Neural-network predictions for possibly hypothetical materials (not first-principles results):

- Si<sub>0.56</sub>N<sub>0.44</sub>:H glass (25 at.% H, density 2.139 g/cm³): ML-r²SCAN+rVV10 (remark: a learned potential made the glass) elastic modulus (E) 98 GPa
- triclinic Ir<sub>2</sub>VGaO<sub>6</sub> (P1): ML-r²SCAN+U bulk elastic modulus 234 GPa
- crystalline Nb3W on amorphous ZrO2 with 4.5 O/nm² between them: ML-r²SCAN (remark: a learned potential made the glass) W<sub>sep</sub> (unrelaxed) 3.49 J/m²
- AlGaAs<sub>2</sub>(110)/Ag<sub>3</sub>Sn interface: ML-r²SCAN energy per unit interface area 0.75 J/m²
- scheelite GeZrO<sub>4</sub>, vacancy on the Ge sublattice (V<sub>Ge</sub>): ML-r²SCAN with HSE06 band edges (remark: further charges may be stable) (+1/0) thermodynamic transition level above the valence band edge 1.87 eV
- monoclinic Li<sub>2</sub>BeSnTe<sub>4</sub> (P2<sub>1</sub>/c): ML-r²SCAN+rVV10 bulk elastic modulus 28.1 GPa
- ITZO glass (Zn:In:Sn = 52:37:11): ML-r²SCAN+rVV10 (remark: a learned potential made the glass) E<sub>form</sub> -1.66 eV/atom
- Na4Mn2SnGeSb4Se15 (P1): ML-r²SCAN average electron effective mass 1.19 m₀
- triclinic Ba<sub>4</sub>Y<sub>4</sub>Co<sub>2</sub>NiB<sub>2</sub>O<sub>16</sub> (P-1): ML-r²SCAN+U+rVV10 and HSE06 low-frequency dielectric constant 16.0
- Al<sub>0.9375</sub>Ga<sub>0.0625</sub>As<sub>0.125</sub>P<sub>0.875</sub>/Al<sub>0.0625</sub>Ga<sub>0.9375</sub>As interface on Al<sub>0.25</sub>Ga<sub>0.75</sub>As(001): ML-HSE06 + spin-orbit coupling (remark: this method failed a lab check) E<sub>c</sub>(Al<sub>0.0625</sub>Ga<sub>0.9375</sub>As) - E<sub>c</sub>(Al<sub>0.9375</sub>Ga<sub>0.0625</sub>As<sub>0.125</sub>P<sub>0.875</sub>) 0.30 eV
- Sr2SiO4 (Fddd), at 300 K: ML-r²SCAN+U lattice thermal conductivity without isotope scattering 4.8 W/mK
- orthorhombic InOCl (Pmmn): ML-r²SCAN+rVV10 (remark: without LO-TO splitting) highest optical phonon frequency at Γ 597 cm⁻¹
- trigonal NaGa<sub>2</sub>PS<sub>2</sub> (P-3m1), (10-11)-oriented surface: ML-r²SCAN+rVV10 valence band maximum below the vacuum level 5.36 eV
- KNi3SbTe2 (Cc), (010) surface: ML-r²SCAN+rVV10 surface energy 0.58 J/m²
- tetragonal Ag<sub>2</sub>BeSiTe<sub>4</sub> (I-4): ML-HSEsol (remark: without LO-TO splitting) highest optical phonon frequency at Γ 457 cm⁻¹
- K2B2S7 (C2/c): ML-r²SCAN+rVV10 average electron effective mass 1.41 m₀